Hf6VZn2 (P-62m, no. 189)
functional: ML-r2SCAN
bulk modulus: 111 GPa

CBi (P2)
functional: ML-r2SCAN+rVV10
bulk modulus: 42 GPa

Ca5Fe2O8 (Immm)
functional: ML-r2SCAN+U
bulk modulus: 121 GPa

Rb2NaLaCl6 (Fm-3m)
functional: ML-r2SCAN+rVV10
hole mass: 2.6 m_e

Zr8Ta6Be2Al2N9 (Pmm2, no. 25)
functional: ML-PBEsol
formation energy: -1.3 eV per atom

Na5WSbSe8 (I-4m2, no. 119)
functional: ML-r2SCAN
electronic permittivity by r2SCAN: 5.3

arsenic triselenide (As2Se3) (P21/c, no. 14), Cl_{Se}
functional: ML-HSE06
remark: further charges may be stable
transition level above valence band (0/-1): 1.6 eV

amorphous Au39Si25Sc25Ti11 oxide
functional: an ML model of a learned potential
density: 4.3 g/cm³

GaTi3O6 (C2, no. 5)
functional: ML-HSE06
electronic permittivity: 5.3

CaTaAu5 (Pm-3m), (111) surface
functional: ML-RPBE
adsorption energy of H by RPBE: -0.2 eV

Hf8C7 (Fm-3m, no. 225)
functional: ML-r2SCAN
plasma energy in r2SCAN: 3.1 eV

Fm-3m BaF2(111) on C2/m Al2O3(100)
functional: ML-r2SCAN+rVV10
remark: this method failed a lab check
work of separation: 0.7 J/m²